| formula | symmetry | system | functional | remark | result |
|---|---|---|---|---|---|
| TiNbF6 | I4/mmm | (1 1 0) surface | ML-r2SCAN+U | - | tensile surface stress averaged over directions 0.48 N/m |
| C8H12BrN3O | P-1 | - | ML-r2SCAN+rVV10 shifted to the HSE06 gap | - | onset of direct absorption at 10 per μm 4.14 eV |
| Pr3HfSb5 | P31m | - | ML-DFT (r2SCAN) | - | volume 29.1 Å³/atom |
| Sr2SiS4 | P2_1/m | at 300 K | ML-r2SCAN+rVV10 | - | lattice thermal conductivity in 100 nm grains 0.85 W/(m K) |
| NbC(100) (Fm-3m) covered by SrTiO3(100) (Pm-3m) | - | - | ML-r2SCAN+rVV10 | - | shortest distance across 2.10 Å |
| MnBiGeS4 | I-4 | at 300 K | ML-DFT (r2SCAN) | - | lattice thermal conductivity in 100 nm grains 0.82 W/(m K) |
| LaNiSi2 | Cmmm | - | ML-r2SCAN+rVV10 | - | reflectance (650 nm) 47.5 % |
| La5AsS5 | C2/m | - | ML-r2SCAN+rVV10 | - | sunlight absorbed by an opaque piece 68.2 % |
| Ba3SbBO3 | P6_3/mmc | - | ML-r2SCAN+rVV10 | - | vibrational free energy (50 K) 57.1 meV/atom |
| Cs3VO3S | P2_1/m | - | ML-hybrid DFT (HSE06) | - | estimated band gap with spin-orbit coupling 4.31 eV |
| Pr3Zn8InPd2 | C2/m | - | ML-DFT (r2SCAN) | - | states at Fermi level 0.494 per eV per atom |
| V4Ni3Cu | I4/mmm | - | ML-DFT (r2SCAN) | - | magnetisation 0.037 T |
| Sc4TiBiN | R-3m | - | ML-DFT (r2SCAN) | - | states at the Fermi level 0.535 per eV per atom |
| Sc5Si3/Si(110), with interfacial Ge | - | - | ML-r2SCAN with HSE06 band edges | this method failed a lab check | hole barrier 0.85 eV |
| Co2ZnAl3 | P4/mmm | - | ML-DFT (r2SCAN) | - | reflectance (650 nm) 57.8 % |
| MoTe(PTe4) | Cc | - | ML-r2SCAN+U shifted to the HSE06 gap | - | onset of direct absorption at 1 per μm 0.98 eV |
| InLiU2S5 | I4/mcm | - | ML-DFT (r2SCAN) | - | hole mass (in the ab plane) 4.1 m_e |
| Hf28Al6In8CN16 | P-3m1 | - | ML-DFT (r2SCAN) | - | lowest plasmon 15.8 eV |
| Mg2Zn3Se5 | P4_2/nmc | Cu_Zn center | ML-hybrid DFT (HSE06) | further charges may be stable | transition level below conduction band (0/-1) 1.62 eV |
| MnCoPt | Cmcm | - | ML-DFT (r2SCAN) | - | universal anisotropy index 0.82 |
| Sr3LaY3Te8 | R-3m | - | ML-r2SCAN+rVV10 | - | lowest plasmon 0.6 eV |
| Zr8Al4C7S5 | P3m1 | - | ML-DFT (r2SCAN) | - | volume 14.9 Å³/atom |
| Sc3BeAg4RuPt2Rh | C2/m | - | ML-DFT (r2SCAN) | - | states at Fermi level 0.376 per eV per atom |
| CuZnAuSiSe2S2 | P2_1 | - | ML-r2SCAN shifted to the HSE06 gap | - | refractive index at long wavelengths 2.65 |
| Ti3GaN | Cmcm | - | ML-DFT (r2SCAN) | - | elastic constant (C13) 97 GPa |
| Mn6Ge2Si | P-62m | - | ML-DFT (r2SCAN) | - | universal anisotropy index 0.55 |
| La7V16Si | Imm2 | - | ML-DFT (r2SCAN) | - | longitudinal sound speed 3.85 km/s |
| TiIr5Si | P4/mmm | - | ML-DFT (r2SCAN) | - | wavelength (dip in reflectance) 660 nm |
| YPdAgAu | R3m | - | ML-DFT (r2SCAN) | - | resistivity times mean free path along best axis 13.4 ×10⁻¹⁶ Ω m² |
| Tc6H8CdN10O4 | P1 | - | ML-r2SCAN+rVV10 shifted to the HSE06 gap | - | direct absorption at 589 nm 3.2 per μm |
| GaAs/Zn0.875Cd0.125S0.625Te0.375 on GaAs(001) | - | - | ML-HSE06+SOC | - | estimated second layer's gap 1.90 eV |
| Os2TiSi | Fm-3m | - | ML-DFT (r2SCAN) | - | largest atomic moment 0.378 μB |